Surrogate-model predictions

[ML-r2SCAN+rVV10] film of Pm3̄m LaMg(100) on F4̄3m TiCoSb(110) (remark: this method failed a lab check: work of separation): work of separation = 2.53 J/m²
[ML-r2SCAN+rVV10] film of Pm3̄m Pd₃Sn(111) on Pm3̄m LuPd(110): work of separation = 3.08 J/m²
[ML-r2SCAN+rVV10] Im-3m Ta(110) on P-3m1 SrMg2Sb2(0001) (remark: this method failed a lab check: work of separation): work of separation = 1.66 J/m²
[ML-r2SCAN+rVV10] film of Cmcm TaB(111) on Fm3̄m Li₂O(111) (remark: this method failed a lab check: work of separation): work of separation = 1.29 J/m²